# ML estimates for known or invented materials

Calculations on BaWTeO$_5$F$_2$ (P2$_1$/c, monoclinic) (at 300 K) with ML-r2SCAN yield a lattice component of thermal diffusivity of 0.46 mm²/s.